# Machine-learning estimates (not calculations)

Ta₃Se (space group C2/m, no. 12)
functional: ML-r2SCAN
resistivity–mean free path product along the best axis: 23.0 ×10⁻¹⁶ Ω m²

Pt₄SnCa₃ (space group Pmm2, no. 25)
functional: ML-r2SCAN
resistivity–mean free path product along the best axis: 13.9 ×10⁻¹⁶ Ω m²

MnNi₆Ga₅ (space group Cmmm, no. 65)
functional: ML-r2SCAN
resistivity–mean free path product along the best axis: 9.0 ×10⁻¹⁶ Ω m²

Sb₅S₇ (space group C2/m, no. 12)
functional: ML-r²SCAN+rVV10
resistivity–mean free path product along the best axis: 26.3 ×10⁻¹⁶ Ω m²

Y₄SiAs₂Se (space group P2/m, no. 10)
functional: ML-r2SCAN
resistivity–mean free path product along the best axis: 61.0 ×10⁻¹⁶ Ω m²

YNiCuSn₂ (space group P1, no. 1)
functional: ML-r2SCAN
resistivity–mean free path product along the best axis: 12.6 ×10⁻¹⁶ Ω m²

AgY₂MgO (space group P4/mmm, no. 123)
functional: ML-r2SCAN
resistivity–mean free path product along the best axis: 14.2 ×10⁻¹⁶ Ω m²

ZrNbRu (space group P2₁/m, no. 11)
functional: ML-r2SCAN
resistivity–mean free path product along the best axis: 11.3 ×10⁻¹⁶ Ω m²

Sr₂La₂Y₂Si₄Ru₄Au (space group P4mm, no. 99)
functional: ML-r2SCAN
resistivity–mean free path product along the best axis: 25.1 ×10⁻¹⁶ Ω m²

Mn₅Hg (space group I4₁md, no. 109)
functional: ML-r2SCAN
resistivity–mean free path product along the best axis: 13.9 ×10⁻¹⁶ Ω m²

Zr₄Sc₄CuBi₃P (space group P4/mmm, no. 123)
functional: ML-r2SCAN
resistivity–mean free path product along the best axis: 17.6 ×10⁻¹⁶ Ω m²

MnCuGe (space group Pnma, no. 62)
functional: ML-r2SCAN
resistivity–mean free path product along the best axis: 16.7 ×10⁻¹⁶ Ω m²

HfZn₂Au (space group P4/mmm, no. 123)
functional: ML-r2SCAN
resistivity–mean free path product along the best axis: 10.2 ×10⁻¹⁶ Ω m²

Mn₃Ni₁₂TeAs₂Rh₆ (space group P3, no. 143)
functional: ML-r2SCAN
resistivity–mean free path product along the best axis: 15.2 ×10⁻¹⁶ Ω m²

Ca₂Pt₃Sb (space group R3̄m, no. 166)
functional: ML-r2SCAN
resistivity–mean free path product along the best axis: 9.4 ×10⁻¹⁶ Ω m²

La₃Ge₃Si₇ (space group Amm2, no. 38)
functional: ML-r2SCAN
resistivity–mean free path product along the best axis: 16.3 ×10⁻¹⁶ Ω m²